Rough figures, taken from calculations and perturbed at random.

The short answer is that the approximate HSE06 metastable (-/2-) thermodynamic transition level above the valence band edge for Be on C's site next to interstitial C in C (Fd-3m) is about 4.5 eV.
In approximate r2SCAN, the (0/2-) thermodynamic transition level above the valence band edge associated with the complex formed by Al at the Hf position and In at the Hf position in monoclinic HfO₂ (remark: the host may rearrange around Al_Hf–In_Hf(0)) is about 1.3 eV.
In the approximate r2SCAN description of the Ca–vacancy pair moving on the Ga sublattice in Ga₂O₃ (C2/m, β-phase, q = -4) (remark: The guest and the vacancy have formal charges of one sign, so they may repel, and be kept together only by the definition; In r2SCAN a form with the empty site further from the guest, or the host further rearranged, lies up to 0.5 eV below the lowest compact form; The r2SCAN search in 90 sites also met a path whose top is at only about 1.8 eV), the upper bound on the migration barrier in the (2 0 -1) plane is about 2.39 eV.
If approximate HSE06 is used for Cr hopping between interstitial positions in ZnTe (q = +1, unpaired electrons: 5), the resulting barrier to long-range migration in three dimensions is about 0.08 eV.
What does approximate r2SCAN give for the association energy (energy cost of separating the pair) for (La_Al–Mg_Al) (q = +2) from La_Al (q = +2) + Mg_Al (q = 0) of La on Al's site next to Mg on Al's site in α-Al2O3 (R-3c)? about 0.40 eV.
Density functional theory with approximate r2SCAN puts the shift in the band lineup of Ge with respect to Si for Ge on (111) Si with Sn substitution for either Ge or Si at the interface (0.65×10¹⁴ atoms/cm²) at about 0.0 eV.
For the barrier to long-range migration in three dimensions for Cu hopping between interstitial positions in C (Fd-3m, diamond-cubic, q = +1) (remark: The lowest form's or the saddle's largest moves, in the smaller cell and then in HSE06, add up to over 0.8 Å, so HSE06's value is less sure), the approximate HSE06 value is about 0.11 eV.
The value we adopt for the approximate r2SCAN+rVV10 with HSE06 band edges n-type Schottky barrier of monoclinic Rb₂PaF₇ (20-1) covered by tetragonal ZrSiS (001) (remark: this method failed a lab check: a barrier's change between two metals on one substrate) is 0.24 eV.
Within approximate HSE06, the association energy (energy cost of separating the pair) for neutral defects for the complex formed by F at the O position and a Zn vacancy defect in ZnO comes to 4.06 eV.
For the VBO (GeO₂ relative to CdSe) for the tetragonal GeO₂ (100)/hexagonal CdSe (10-10) heterojunction, the approximate r2SCAN+rVV10 with HSE06 band edges value is about -3.1 eV.
The approximate HSE06 result for the migration energy barrier E_m parallel to the (0 0 1) plane of Ta hopping between interstitial positions in YOF (R-3m, rhombohedral, q = +5) (remark: In r2SCAN a form with the displaced host atom further from the guest, or the host further rearranged, lies up to 0.3 eV below the lowest compact form; In r2SCAN the search met a form with two or more host atoms on other elements' sites, 3.6 eV under the path's top; The r2SCAN search in 96 sites also met a path whose top is at only about 2.0 eV) is about 3.10 eV.
We report the approximate r2SCAN+rVV10 with HSE06 band edges VBO (MoSeS relative to MoSTe) for 1L-MoSTe/1L-MoSeS (remark: this method failed a lab check: barrier for holes) as about -2.2 eV.
